Estimates, from a fitted model

# ML-estimated formation enthalpy [eV/atom]; ML-estimated Young's modulus [GPa]; ML-estimated Debye temperature θ_D [K]
Ca5As9 -0.8 74 296
K0.3Rb0.7O1.87 -1.0 21 188
Li6Ga2CuNiF16 -2.8 90 472
YbSeF -3.0 90 258
GeB2 -0.02 280 733
Br4OW -1.0 24 132
Pd2.7Ni0.3Se2 -0.31 90 236
Nb2ReGeS6 -0.9 100 308
BiAu2O4F -0.69 80 224
DyOF (space group R-3m) -4.2 190 406
CeO -3.2 180 386
CrFe2Co3 -0.07 220 475
InClO -1.7 56 242
LaAg11 -0.09 76 202
Al4Ga6Fe3Cu2 -0.20 160 387
MnAs2 -0.27 130 352
NiMoH6O7 -1.3 57 398
Ti3Se5S2 (space group Pnnm) -1.2 60 253
Ce0.64SrY0.36O2.975 (space group Pnma) -3.5 150 413
Rb3TeH -0.8 22 151
GaRh0.59Ru0.41 -0.62 230 377
Dy3CoS6 -1.9 90 294
TiC0.03N0.97 -1.8 470 869
Nd2Mo2O9 -2.8 110 362